Predictions of a model fitted to DFT for real and hypothetical materials (not simulated directly):

ScLa3P2N6 (space group P-3m1, #164) / ML-DFT (r2SCAN) / electron band mass 0.74 mₑ
alpha-elemental tantalum, dilute-limit Sr incorporation / ML-DFT (r2SCAN) / solution enthalpy referenced to the pure solute element 4.22 eV
AlxGa1−xAs (x = 0.25)–InxAl1−xP (x = 0.1875) heterointerface (substrate: GaAs(001)) / ML-HSE06 with spin–orbit coupling (remark: this method failed a lab check) / CBM of In0.1875Al0.8125P relative to Al0.25Ga0.75As -0.33 eV
ZrNbB3 (space group Cmcm) / ML-DFT (r2SCAN) / plasma energy ħω_p (r2SCAN) 4.01 eV
orthorhombic SrSn(010)/trigonal NiTe2(0001) interface / ML-r2SCAN+rVV10 (remark: this method failed a lab check) / interface separation energy 0.99 J m-2
tetragonal AlInP2(100) [zincblende (110)] on cuprite Cu2O(110) / ML-r2SCAN+rVV10 with HSE06 band edges / VBM of AlInP2 relative to Cu2O 0.05 eV
hexagonal CrSi2(10-10) on chalcopyrite AgInTe2(001) / ML-r2SCAN+rVV10 with HSE06 band edges / VBM of CrSi2 relative to AgInTe2 -0.02 eV
S-Ge-Sb-Si glass (15 at.% Ge, 7 at.% Sb and 5 at.% Si, balance S) / ML-r2SCAN+D3 (remark: a learned potential made the glass) / predicted Eg excluding tail states 2.29 eV
Bi3V–a-HfO2 interface / ML-DFT (r2SCAN) (remark: a learned potential made the glass) / unrelaxed work of adhesion 0.33 J m-2
N-Fe-Ga glass (41 at.% Fe and 7 at.% Ga, balance N, 2.334 g/cm3) / ML-DFT (r2SCAN) (remark: a learned potential made the glass) / zero-frequency dielectric constant 15.7
glassy ZrO₂-SrO (molar ratio 68:32) / ML-r2SCAN with HSE06's shift (remark: a learned potential made the glass; this method failed a lab check) / predicted band gap energy by the Tauc method 5.25 eV
Sr2CeAlSnTe5Se4 (space group Cmc21), (221) surface, from the bulk band edges / ML-r2SCAN+rVV10 / E_vac − E_VBM 5.04 eV
amorphous Zn61Ge28Mg7Ta4 oxide / ML-DFT (r2SCAN) (remark: a learned potential made the glass) / zero-frequency dielectric constant 11.7
InPdCe (space group P-62m, #189), (10-12) surface plane / ML-DFT (r2SCAN) / E_vac − EF 3.37 eV
Zr3W on amorphous HfO2 with 7 O/nm² between them / ML-DFT (r2SCAN) (remark: a learned potential made the glass; this method failed a lab check) / effective work function 3.47 eV
Nb3Te–ZnO(0001) interface / ML-r2SCAN with HSE06 band edges (remark: this method failed a lab check) / barrier height ΦBn -0.56 eV